Estimated by a model fitted to DFT

## rutile germanium oxide, migration of the Be interstitial, doubly positive
surrogate r2SCAN meta-GGA results
migration barrier: 0.7 eV

## theta-aluminium oxide, As on the O site complexed with Hf on the Al site (As_O–Hf_Al)
ML-predicted HSE06 hybrid DFT results
pairing energy (energy released on pairing) for (As_O–Hf_Al)²⁺ from As_O⁺ + Hf_Al⁺: -0.39 eV

## 4H-carborundum, Si-vacancy-assisted migration of Si-site Mg, net charge -4
ML-r2SCAN meta-GGA results
migration barrier: 3.52 eV

## cubic BAs [F-43m], Al on B's site next to interstitial H
ML-predicted HSE06 hybrid DFT results
pairing energy (energy released on pairing) for (Al_B–Hᵢ)⁻ from Al_B⁰ + Hᵢ⁻: 0.21 eV

## BeO [P63mc], Sb migration by the interstitial mechanism, wurtzite, charge +1
ML-predicted r2SCAN meta-GGA results
migration barrier: 1.68 eV

## disilicon dinitride oxide [Cmc2₁, #36], C on the N site complexed with S on the N site (C_N–S_N)
ML-HSE06 hybrid DFT results
pairing energy (energy released on pairing) for neutral pair from neutral constituents: 3.64 eV

## germanium, Li interstitial defect complexed with a Na interstitial defect (Liᵢ–Naᵢ)
ML-estimated HSE06 hybrid DFT results
pairing energy (energy released on pairing) for EF = Ev + Eg/2: -0.2 eV

## beta-trisilicon tetranitride, Hf on the Si site complexed with Sr on the Si site (Hf_Si–Sr_Si)
ML-estimated HSE06 hybrid DFT results
remark: shallow levels aren't counted
(-/2-) CTL above the VBM: 2.21 eV

## zinc telluride, P on the Te site complexed with Ti on the Zn site (P_Te–Ti_Zn)
ML-HSE06 hybrid DFT results
pairing energy (energy released on pairing) for neutral pair from neutral constituents: 1.37 eV

## gallium mononitride, Fe on the Ga site complexed with Y on the Ga site (Fe_Ga–Y_Ga)
surrogate HSE06 hybrid DFT results
pairing energy (energy released on pairing) for (Fe_Ga–Y_Ga)⁺ from Fe_Ga⁰ + Y_Ga⁰ + h⁺: 0.13 eV

## indium monophosphide, Mg on the In site complexed with a Li interstitial defect (Mg_In–Liᵢ)
ML-HSE06 hybrid DFT results
pairing energy (energy released on pairing) for (Mg_In–Liᵢ)⁰ from Mg_In⁻ + Liᵢ⁺: 0.38 eV

## elemental silicon, substitutional Se atom complexed with a Li interstitial defect (Se_Si–Liᵢ)
surrogate HSE06 hybrid DFT results
remark: shallow levels aren't counted
(+/0) CTL above the VBM: 1.09 eV

## BN [F-43m], F on N's site next to interstitial Be
ML-estimated HSE06 hybrid DFT results
remark: shallow levels aren't counted
(-/2-) CTL above the VBM: 5.56 eV

## m-hafnium dioxide, Se on the O site complexed with Ta on the Hf site (Se_O–Ta_Hf)
surrogate HSE06 hybrid DFT results
pairing energy (energy released on pairing) for Fermi level at the host's own trapped hole's level: -1.85 eV

## cuprite dicopper oxide, migration of the Ru interstitial, net charge 0
ML-r2SCAN meta-GGA results
migration barrier: 0.85 eV

## hexagonal La2O3 [P-3m1], Si on La's site next to interstitial H
ML-estimated HSE06 hybrid DFT results
pairing energy (energy released on pairing) for neutral pair from neutral constituents: 4.11 eV

## CuAu-I ordered GaInAs₂ [P4̄m2, #115], C on the As site complexed with N on the As site (C_As–N_As), an ordered alloy
surrogate HSE06 hybrid DFT results
pairing energy (energy released on pairing) for neutral pair from neutral constituents: -0.19 eV

## bixbyite scandium(III) oxide, Cd on the Sc site complexed with F on the O site (Cd_Sc–F_O)
estimated HSE06 hybrid DFT results
remark: shallow levels aren't counted
(+/0) CTL above the VBM: 0.72 eV

## 2H-tungsten(IV) selenide, In on the W site complexed with Mo on the W site (In_W–Mo_W)
ML-predicted HSE06 hybrid DFT results
pairing energy (energy released on pairing) for (In_W–Mo_W)⁰ from In_W⁰ + Mo_W⁰: -0.03 eV

## monoclinic zirconium oxide, Al on the Zr site complexed with In on the Zr site (Al_Zr–In_Zr)
estimated HSE06 hybrid DFT results
pairing energy (energy released on pairing) for (Al_Zr–In_Zr)²⁻ from Al_Zr⁻ + In_Zr⁻: 0.02 eV

## diamond-cubic carbon, migration of the Ag interstitial, singly positive
surrogate r2SCAN meta-GGA results
migration barrier: 2.28 eV

## hafnium zirconate [Pc, #7], Fe on the Hf site complexed with N on the O site (Fe_Hf–N_O), an ordered alloy
estimated HSE06 hybrid DFT results
remark: shallow levels aren't counted
(3+/2+) CTL above the VBM: 1.52 eV

## HfSiO4 [I41/amd], C on Hf's site next to Sn on Si's site
ML-HSE06 hybrid DFT results
remark: shallow levels aren't counted
(3+/2+) CTL above the VBM: 0.1 eV

## indium gallium zinc oxide [P2/m, #10], P on the O site complexed with a H interstitial defect (P_O–Hᵢ), an ordered alloy
surrogate HSE06 hybrid DFT results
pairing energy (energy released on pairing) for n-type limit, EF = Ec: 1.01 eV